Approximate values from a learned model for materials that may not exist (not calculations).

Within ML-r²SCAN, ordered In0.5Al0.5TeI0.5Cl0.5 [Cm] is found to have an ε_elec from r2SCAN of 5.2.
calcium dioxide (CaO2) [C2/c] was studied in ML-HSE06, where its electronic contribution to the dielectric constant equals 3.0.
MgF2 [Pbcn] was studied in ML-r²SCAN, where its electronic contribution to the dielectric constant equals 2.0.
Within ML-r²SCAN, Mg3GeAl4(BF4)4F18 [P1] is found to have an ε_elec from r2SCAN of 1.9.